Estimated by a model fitted to DFT

| compound | space group | case | functional | remark | result |
|---|---|---|---|---|---|
| 4H-SiC | P63mc | P on C's site next to interstitial Cl | surrogate DFT-HSE06 | shallow levels aren't counted | trap level Et − Ev (2+/0) 1.86 eV |
| HfO2 | Pca21 | vacancy of O next to interstitial N | ML-predicted DFT-HSE06 | - | binding energy for V_O[2+] + N_i[2+] ⇌ (V_O–N_i)[4+] (positive = bound) 0.08 eV |
| alpha-Al2O3 | - | antimony–zirconium complex (Sb_Al–Zr_Al) | ML-DFT-HSE06 | shallow levels aren't counted | trap level Et − Ev (0/-) 6.29 eV |